Compound; Method; Remark; φ_Bn [eV]
Y₅Ge₃(0001) (P6₃/mcm) contact on BN(0001) (P6₃/mmc); ML-r²SCAN+rVV10 with HSE06 band edges; this method failed a lab check; 0.89